crystal & symmetry & theory & result \\
\hline
Sr4As2S & I-42d & ML-HSE06 with spin-orbit coupling where it matters, averaged at 300 K, over all directions & mean hole mass in HSE06 0.70 mₑ \\
AgSmSe2 & R-3m & ML-r²SCAN+rVV10 & hole mass 0.48 m_e \\
InAsTe & Pnma & ML-r²SCAN+rVV10 & hole mass 0.54 m_e \\
Zr6As11H11O34 & P2/m & ML-r²SCAN+rVV10 & hole mass 5.6 m_e \\
Li12H16N2MgO8 & P-1 & ML-r²SCAN+rVV10 & hole mass 13.3 m_e \\
In2GaAlS4 & I-4 & ML-r²SCAN+rVV10 & hole mass 0.78 m_e \\
RaBa23Bi15O61(NO3) & R3m & ML-r²SCAN+rVV10, without spin-orbit coupling, averaged at 300 K, over all directions & mean hole mass 10.4 mₑ \\
Ca6YCr(BO3)6 & R-3 & ML-r²SCAN+U & hole mass 15.8 m_e \\
C12H9FN2O & Cc & ML-r²SCAN+rVV10 & hole mass 9.4 m_e \\
Sc2NbO4(AsO4) & I-4m2 & ML-r2SCAN & hole mass 3.3 m_e \\
RaNb2In4F24 & Pmm2 & ML-r2SCAN & hole mass 15.2 m_e \\
Pb2CaO2Br2 & C2/m & ML-r²SCAN+rVV10 & hole mass 1.87 m_e \\
KCeMo2PbBr10Cl6 & Cm & ML-r²SCAN+U+rVV10 & hole mass 3.8 m_e \\
Re2Sb4O13 & P-1 & ML-r2SCAN & hole mass 4.3 m_e \\
EuMg2Br6 & C2/m & ML-r²SCAN+rVV10 & hole mass 30.1 m_e \\
Ag4FeF7 & F-43m & ML-r2SCAN & hole mass 7.5 m_e \\